Compound & Symmetry & Case & Theory & Result \\
\hline
RaCrBi$_{6}$As$_{2}$O$_{18}$ & P2$_{1}$ & (001) surface plane & an ML model of the study of adsorption in HSE06+D4 (starting from r2SCAN's structures) & nitrogen adsorption energy E$_{ads}$ at the HSE06-D4 level 2.8 eV \\
Al4Zn2GePt2 & C2 & (001) surface & ML-RPBE & RPBE adsorption energy of H -0.1 eV \\
palladium disulfide (PdS$_{2}$) & Pa$\bar{3}$ & (100) surface plane & an ML model of the study of adsorption in HSE06+D4 (starting from r2SCAN's structures) & hydrogen adsorption energy E$_{ads}$ at the HSE06-D4 level 0.1 eV \\
CoNi4 & I4/m & (121) surface & ML-r2SCAN meta-GGA & meta-GGA (r2SCAN) adsorption energy for *H -0.6 eV \\
Zr$_{2}$Zn$_{7}$ & R$\bar{3}$m & (21$\bar{3}$1) surface plane & ML-RPBE & RPBE-calculated adsorption energy E$_{ads}$ for OH -1.4 eV \\
La$_{4}$Fe & Fdd2 & (011) surface plane & an ML model of the study of adsorption in HSE06 (starting from r2SCAN's structures) & H$_{2}$O adsorption energy (HSE06) -0.8 eV \\
LaZr$_{4}$C$_{2}$N$_{3}$ & P2$_{1}$ & (001) surface plane & ML-BEEF-vdW, on RPBE's structures & ΔE$_{ads}$ of H* (DFT, BEEF-vdW) -0.4 eV \\
Mn2Pd3P3 & I-4m2 & (001) surface & ML-RPBE & RPBE adsorption energy of H 0.0 eV \\
testibiopalladite (SbPdTe) & - & (211) surface plane & ML-BEEF-vdW, on RPBE's structures & BEEF-vdW adsorption energy of CH$_{3}$ 0.9 eV \\
BaLa$_{2}$O$_{4}$ & C2/c & (111) surface plane & an ML model of the study of adsorption in HSE06+D4 (starting from r2SCAN's structures) & hydrogen adsorption energy E$_{ads}$ at the HSE06-D4 level 0.3 eV \\
MnZn$_{3}$ & Pm$\bar{3}$m & (111) surface plane & ML-r2SCAN meta-GGA & OH adsorption energy (r2SCAN) -0.4 eV \\
KEuNi$_{4}$P$_{4}$ & Cmmm & (100) surface plane & ML-RPBE & RPBE adsorption energy of N 0.1 eV \\
Pr4Mg5Ge6 & Cmc21 & (011) surface & an ML model of the study of adsorption in HSE06+D4 (starting from r2SCAN+rVV10's structures) & CO adsorption energy (HSE06+D4) -1.2 eV \\
CaAu$_{4}$Ir$_{2}$ & P31m & (10$\bar{1}$0) surface plane & an ML model of the study of adsorption in HSE06+D4 (starting from r2SCAN's structures) & oxygen adsorption energy E$_{ads}$ at the HSE06-D4 level 0.5 eV \\
ScGa$_{2}$In$_{2}$ & Pmmn & (101) surface plane & ML-RPBE & RPBE adsorption energy of S -1.5 eV \\
Ga8Sb7N & F-43m & (110) surface & an ML model of the study of adsorption in HSE06 (starting from r2SCAN's structures) & E$_{ad}$ of H using HSE06 -0.4 eV \\